Properties predicted by machine learning for possibly hypothetical materials (not simulated directly)

When C6H4N6 (P21/c) is calculated with ML-r2SCAN+rVV10, the Pugh's ductility index (B/G) is 2.19.
When ZnPdSc (P-62m, #189) is calculated with ML-r²SCAN, the total solar absorptance of an opaque surface is 36.6 %.
When VLiF6 (R-3, #148) is calculated with ML-r2SCAN shifted to the HSE06 gap, the direct optical absorption coefficient α at λ = 589 nm is 0.0 per μm.
When PaInGe2O8 (I-4m2, #119) is calculated with ML-r2SCAN shifted to the HSE06 gap + spin-orbit coupling, the direct optical absorption coefficient α at λ = 589 nm is 0.0 per μm.
We ran ML-r2SCAN+rVV10 on Bi3AlAg4Ba2 (P-4m2, #115) and found that its predicted band gap in the presence of spin-orbit coupling is 0.00 eV.
When Ni6MgP4 (P-6m2, #187) is calculated with ML-r²SCAN, the average speed of sound is 3.38 km s⁻¹.
We ran ML-r2SCAN+U+rVV10 on InNiTlCl6 (P312, #149) and found that its electron effective mass in the ab plane is 11.1 m0.
When AlTiDy (Pnma, #62) is calculated with ML-r²SCAN, the visible light transmittance of a 10 nm film is 24.4 %.